Estimated by a model fitted to DFT

| crystal | method | remark | work of separation per unit area [J/m²] |
|---|---|---|---|
| K(110)/TeO₃(01-12) stack | surrogate r2SCAN+rVV10 | this method failed a lab check: work of separation | 2.94 |
| Pm-3m CuAu3(110) on Fm-3m Al(111) | surrogate r2SCAN+rVV10 | - | 2.7 |
| NdSF(001)/SnF₃(100) stack | surrogate r2SCAN+rVV10 | - | 0.55 |
| Pm-3n Cr3Si(111) on Fm-3m PbF2(111) | surrogate r2SCAN+rVV10 | this method failed a lab check: work of separation | 1.65 |